Estimates for ideal, clean interfaces

CuAu (101) on HfSi (210)
functional: estimated r2SCAN+rVV10
remark: this method has passed no lab check, and failed one on pairs that react
work of separation: 2.9 J/m²

orthorhombic PdSe<sub>2</sub> (001)/α-NdB<sub>3</sub>O<sub>6</sub> (10-1) junction
functional: estimated r2SCAN+rVV10
work of separation: 0.4 J/m²